# Machine-learning estimates for real and hypothetical materials (not calculations)

formula, symmetry, system, theory, remark, result
orthorhombic Cd3GeK2O4Te4Zr, Pba2, -, ML-r²SCAN and r²SCAN+rVV10, -, static dielectric constant 10.2
rhombohedral Ag3Ga3Se2Te4, R32, "silver on the gallium site, growth conditions giving the lowest defect formation energy", ML-r²SCAN with HSE06 band edges, further charges may be stable, formation energy with Fermi level in mid gap 0.64 eV